1. Si₁₋ₓGeₓ (x = 0.40625)/Si₁₋ₓGeₓ (x = 0.03125) heterostructure on Si₀.₇₅Ge₀.₂₅(110): ML-HSE06+SOC (remark: this method failed a lab check) electron barrier from the first layer into the second -0.19 eV